Output of a DFT surrogate

| Compound | Theory | Remark | Predicted Tauc gap [eV] |
|---|---|---|---|
| amorphous Si$_{6}$Sb$_{15}$Se$_{79}$ (at.%) | ML-r2SCAN with HSE06's shift | a learned potential made the glass; this method failed a lab check | 1.35 |